Surrogate-model predictions for real and hypothetical materials (not first-principles results)

When Ga₃TiY₃ (C2/m) is calculated with ML-r2SCAN meta-GGA, the absorptive part of the interband relative permittivity at 1.25 eV is 26.7.

We ran ML-r2SCAN meta-GGA on NiTi₆Sb₂ (P6̄2m) and found that its absorptive part of the interband relative permittivity at 1.25 eV is 33.8.

We ran ML-r2SCAN meta-GGA on Pt₂RuPd₂Co (Cmmm) and found that its absorptive part of the interband relative permittivity at 1.25 eV is 58.9.

When Pt₃MgSc₂ (P4/mmm) is calculated with ML-r2SCAN meta-GGA, the absorptive part of the interband relative permittivity at 1.25 eV is 12.3.

We ran ML-r2SCAN meta-GGA on Ca4IrCu (C2/c) and found that its absorptive part of the interband relative permittivity at 1.25 eV is 23.2.

We ran ML-r2SCAN meta-GGA on Nb₂₁Ca₁₆Ge₄₀O₃ (Pmm2) and found that its absorptive part of the interband relative permittivity at 1.25 eV is 18.3.

We ran ML-r2SCAN meta-GGA on Al₂Ga₃Mg (Cmmm) and found that its absorptive part of the interband relative permittivity at 1.25 eV is 50.4.

When Ti₃ScLa₂GeO₄ (Cmce) is calculated with ML-r2SCAN meta-GGA, the absorptive part of the interband relative permittivity at 1.25 eV is 16.9.

We ran ML-r2SCAN meta-GGA on MgCuGa2 (Pnma) and found that its absorptive part of the interband relative permittivity at 1.25 eV is 42.0.

When Au₉ZnV₂ (P4/mmm) is calculated with ML-r2SCAN meta-GGA, the absorptive part of the interband relative permittivity at 1.25 eV is 33.6.

We ran ML-r2SCAN meta-GGA on ScGeAl₂ (P4/mmm) and found that its absorptive part of the interband relative permittivity at 1.25 eV is 27.1.

When Zn15Co3Pd2Rh (P4/mmm) is calculated with ML-r2SCAN meta-GGA, the absorptive part of the interband relative permittivity at 1.25 eV is 29.2.